Estimates, from a fitted model

ML-estimated Debye temperature θ_D [K]:
MnTaSi, 419
Cd<sub>3.96</sub>Zn<sub>0.04</sub>Sb<sub>3</sub>, 158
Al<sub>2</sub>Sr<sub>3</sub>Ge<sub>3</sub> [Pnma, no. 62], 284
Co<sub>4</sub>FeLa, 286
SrIAs, 189
Ta<sub>0.83</sub>W<sub>0.17</sub> [Im-3m, no. 229], 274
Pt<sub>3</sub>Ho<sub>2</sub>Ge<sub>5</sub> [Ibam, no. 72], 268
Ag<sub>6</sub>Ca<sub>2</sub>P<sub>5</sub>, 230
CuRh<sub>2</sub>Se<sub>3.64</sub>Te<sub>0.36</sub>, 194
ZrAs0.316P1.264S0.39, 450
Mo<sub>13.26</sub>Nb<sub>7.14</sub>Ru<sub>5.7</sub>Ge<sub>3.9</sub>, 414
Os<sub>2</sub>Sn<sub>2</sub>Ho, 235
ZrSi<sub>3</sub>, 592
Sm<sub>2</sub>C<sub>2</sub>O<sub>7</sub>, 422
Mo<sub>3.8</sub>Re<sub>1.2</sub>Si<sub>3</sub>, 419
Al<sub>5</sub>Ru<sub>4</sub>Lu<sub>9</sub> [I4/mmm, no. 139], 244